Values estimated by a neural network for known or invented materials (not simulated directly):

| Formula | Space group | Method | Reflectance (λ = 450 nm) [%] |
|---|---|---|---|
| tetragonal V₅FeRu₂Rh₂ | P4/mmm | ML-r2SCAN | 61 |
| CaBiAs | P4/nmm | ML-r²SCAN+rVV10 | 45 |
| trigonal Mo₂FeBa₃ | P3̄m1 | ML-r2SCAN | 49 |
| tetragonal RhPd₄Al₅ | P4/mmm | ML-r2SCAN | 29 |
| orthorhombic RhCoNiPt | Pmmm | ML-r2SCAN | 67 |
| monoclinic Y₆BiAu₂W₃ | C2/m | ML-r²SCAN+rVV10 | 48 |
| orthorhombic W₁₂Ga₂AlSi | Pmmm | ML-r2SCAN | 54 |
| orthorhombic YPd₂Si | Cmcm | ML-r2SCAN | 44 |
| orthorhombic Ba₃Al₉Pd₂ | Immm | ML-r2SCAN | 55 |
| Ti2B4AlSn3 | P-4m2 | ML-r2SCAN | 52 |
| cubic TiCu₄Sc | F4̄3m | ML-r2SCAN | 51 |
| IrPt5Ga | P4/mmm | ML-r2SCAN | 65 |
| tetragonal Ta₄Ga | I4/m | ML-r2SCAN | 51 |
| hexagonal Mg₁₅Mn | P6̄m2 | ML-r2SCAN | 87 |
| monoclinic Mg₈NiCu₂ | C2/m | ML-r2SCAN | 78 |
| Mg3Pd12Zn | P4/mmm | ML-r2SCAN | 60 |
| cubic Ca₂Cu₄TeP₃ | Im3̄ | ML-r2SCAN | 36 |
| Ru3ZnSi2 | P4/mmm | ML-r2SCAN | 42 |
| orthorhombic K₃Sc₄Te₁₄Pd₄S₂ | Cmmm | ML-r²SCAN+rVV10 | 39 |
| monoclinic Ba₈Sr₂Mg | C2/m | ML-r2SCAN | 52 |
| V5Ge3 | P63/mcm | ML-r2SCAN | 47 |
| orthorhombic Nb₃RuN | Cmcm | ML-r2SCAN | 57 |
| tetragonal RhNi₆Si | P4/mmm | ML-r2SCAN | 63 |
| orthorhombic Hf₂IrPd | Cmcm | ML-r2SCAN | 42 |